# Neural-network predictions for possibly hypothetical materials

crystal	method	remark	work per unit area to separate the interface without relaxation [J/m²]
largely disordered Rh$_{3}$Ca/HfSiO$_{4}$ interface	ML-DFT-r2SCAN	a learned potential made the glass	2.45
crystalline CuRu on amorphous Al2O3	ML-DFT-r2SCAN	a learned potential made the glass	1.26
crystalline NbW/HfSiO$_{4}$ interface, with 2 interfacial O atoms per nm²	ML-DFT-r2SCAN	a learned potential made the glass	1.89
crystalline Pt$_{3}$Ru/HfO$_{2}$ interface, with 2 interfacial O atoms per nm²	ML-DFT-r2SCAN	a learned potential made the glass	1.83
SrHf/Al$_{2}$O$_{3}$ interface	ML-DFT-r2SCAN	a learned potential made the glass	2.48
crystalline Ta$_{3}$MoN$_{4}$/Al$_{2}$O$_{3}$ interface	ML-DFT-r2SCAN	a learned potential made the glass	1.06
AuLa/ZrO$_{2}$ interface	ML-DFT-r2SCAN	a learned potential made the glass	3.18
crystalline Hf$_{3}$TaN$_{4}$/ZrO$_{2}$ interface	ML-DFT-r2SCAN	a learned potential made the glass	1.61
crystalline TaWN$_{2}$/ZrO$_{2}$ interface, with 4.5 interfacial O atoms per nm²	ML-DFT-r2SCAN	a learned potential made the glass	4.54
RuSn/ZrO$_{2}$ interface, with 4.5 interfacial O atoms per nm²	ML-DFT-r2SCAN	a learned potential made the glass	2.16
crystalline CuIr on amorphous ZrO2	ML-DFT-r2SCAN	a learned potential made the glass	1.37
AlZn on amorphous Al2O3	ML-DFT-r2SCAN	a learned potential made the glass	1.41